Q: What does ML-r2SCAN+rVV10 give for amorphous Ti91La9 oxide (remark: a learned potential made the glass)?
A: The formation energy is -3.36 eV per atom.

Task: estimate the ML-r2SCAN+rVV10 result for amorphous S91W9 oxide (remark: a learned potential made the glass).
Answer: formation energy -1.69 eV per atom

Q: What does ML-r2SCAN+rVV10 give for glassy germanium-arsenic-tellurium-selenium (59 at.% Ge, 9 at.% As, 28 at.% Te and 4 at.% Se) (remark: a learned potential made the glass)?
A: The formation energy is 0.10 eV per atom.

Task: estimate the ML-r2SCAN+rVV10 result for amorphous Al47Si28K19Ca6 oxide (remark: a learned potential made the glass).
Answer: formation energy -3.05 eV per atom

Q: What does ML-r2SCAN+rVV10 give for glassy Al-Nb-Si-O (cation ratio Al:Nb:Si = 46:44:10) (remark: a learned potential made the glass)?
A: The formation energy is -2.99 eV per atom.

Q: What does ML-r2SCAN give for amorphous Fe45Co27Si23P5 (remark: a learned potential made the glass)?
A: The formation energy is -0.14 eV per atom.

Q: What does ML-r2SCAN+rVV10 give for amorphous Y58Al42 oxynitride with 28% N (remark: a learned potential made the glass)?
A: The formation energy is -2.98 eV per atom.

Task: estimate the ML-r2SCAN+rVV10 result for amorphous Y18Ca55H27 at 2.355 g/cm³ (remark: a learned potential made the glass).
Answer: formation energy -0.16 eV per atom